* tetragonal francium thallium nickel antimonide Fr3Tl2NiSb3 in P42/m, interstitial hydrogen atom, growth conditions giving the lowest defect formation energy: ML-r2SCAN+rVV10 with HSE06 band edges (remark: further charges may be stable) defect formation energy at mid-gap 1.1 eV
* amorphous Si57Al26Sc17 oxynitride with 5% N: ML-HSE06 (remark: a learned potential made the glass) estimated bandgap energy with band tails included 5.0 eV
* junction between β-AlxIn1−xGaO3 (x = 0.75) and β-Al0.75Lu0.5Ga0.75O3 on β-Al0.75Ga1.25O3(001): an ML model of a dielectric-dependent hybrid+SOC (remark: this method failed a lab check) electron barrier from β-Al0.75In0.25GaO3 into β-Al0.75Lu0.5Ga0.75O3 0.7 eV
* tetragonal intermetallic Cd4AuZnGa2 in P4/mmm: ML-r2SCAN estimated VBM–CBM gap 0.0 eV
* orthorhombic barium cadmium bismuth sulfide Ba3CdBi2S in Immm: ML-r2SCAN+rVV10 effective mass of a hole (m*_h) 0.4 m0
* junction between InxGa1−xAs (x = 0.5) and Hg0.125Zn0.5625Cd0.1875Mg0.125Se on Zn0.75Cd0.25Se(001): ML-HSE06+SOC (remark: this method failed a lab check) electron barrier from In0.5Ga0.5As into Hg0.125Zn0.5625Cd0.1875Mg0.125Se 0.2 eV
* Fe3CoP3Pd in C222: ML-r2SCAN K_0 152 GPa
* CaGa2SnO6 in R3, temperature: 300: ML-r2SCAN κ_L (avg., isotopically pure, 300 K, r2SCAN-BTE) 6 W/m·K
* orthorhombic K2O4Te in Cmce: ML-HSE06 clamped-ion dielectric permittivity ε(∞) 2.7
* orthorhombic barium thulium indium telluride Ba2TmInTe5(130) surface in Cmc21, from the bulk band edges: ML-HSE06 (remark: 4f levels left out) ionization potential (IP) 5.1 eV
* trigonal strontium chromium oxide SrCr2O6 in P-31m, vanadium-for-chromium substitution: an ML model of the study of a defect (r2SCAN, against HSE06's band edges) (remark: further charges may be stable) mid-gap defect formation energy in the most favourable chemical-potential limit 0.4 eV
* tetragonal CuHfNiPt12V3 in I4mm: ML-r2SCAN K_0 241 GPa
* orthorhombic intermetallic CoRu5Ir6(100) surface in Immm: ML-LDA workfunction 5.4 eV
* Pt3Sn(111) in contact with lithium oxide (110) (antifluorite type): ML-r2SCAN+rVV10 (remark: this method failed a lab check) work of separation W_sep 1.2 J m⁻²
* orthorhombic nickel indium oxide Ni2In2O5 in Pbam: ML-r2SCAN+U estimated VBM–CBM gap 1.4 eV
* tetragonal hafnium nickel phosphide HfNi4P2 in P42/mnm: ML-r2SCAN (remark: without LO-TO splitting) top zone-centre optical mode 411 cm^-1
* junction between InxGa1−xAs (x = 0.4375) and aluminum antimonide on GaAs0.125Sb0.875(001): ML-HSE06+SOC (remark: this method failed a lab check) hole barrier from In0.4375Ga0.5625As into AlSb -0.1 eV
* amorphous SiO2/HfO2 with a mixed-oxide dipole layer (50% Lu, 50% Zr): ML-r2SCAN (remark: a learned potential made the glass; this method failed a lab check; the HfO2 is largely crystalline) shift in threshold voltage -0.14 V
* amorphous Al0.22Ge0.38Se0.4: ML-r2SCAN+rVV10 (remark: a learned potential made the glass) mass density (ρ) 4.4 g cm⁻³
* amorphous WLaAlSiOxNy (W:La:Al:Si = 45:22:18:15, O:N = 73:27): ML-r2SCAN with HSE06's shift (remark: a learned potential made the glass; this method failed a lab check) estimated Tauc-plot optical bandgap 3.6 eV
* trigonal hafnium disulfide (0001)/hexagonal cadmium sulfide (0001)A heterointerface: ML-r2SCAN+rVV10 with HSE06 band edges hole barrier from HfS2 into CdS -0.7 eV
* V3O7Cl in Pmmn, (001) surface: ML-r2SCAN surface energy σ 0.1 J m⁻²
* a-SiO2/a-HfO2 interface with Al–Na oxide interlayer (cation ratio 50:50, total cation dose 10.9×10¹⁴ cm⁻²): ML-r2SCAN (remark: a learned potential made the glass; this method failed a lab check; the HfO2 is largely crystalline) shift in threshold voltage -0.85 V
* orthorhombic BrCl3Fr4 in Cmmm: ML-r2SCAN+rVV10 effective mass of a hole (m*_h) 4 m0